Machine-learning estimates for possibly hypothetical materials (not first-principles results):

[ML-r2SCAN+rVV10 with HSE06 band edges] monolayer PbI2 on ZrTe2 (remark: this method failed a lab check): Schottky barrier height for electrons = 0.80 eV